ML-r²SCAN gives Rh₆Al₁₉ [No. 12] a phonon free energy F_ph(1000 K) of -298 meV/atom.

ML-r²SCAN predicts that ScTiTaO₆ [No. 102] has a highest thickness coupling coefficient k_t² of 0.02 %.